* barium metaniobate (BaNb2O6) (P21/c), Se substitutional on O, in the growth limit that most favours this defect: ML-r2SCAN with HSE06 band edges (remark: further charges may be stable) formation energy with Fermi level in mid gap 1.12 eV
* YTaN2 (P4/nmm): ML-r²SCAN predicted band gap 0.00 eV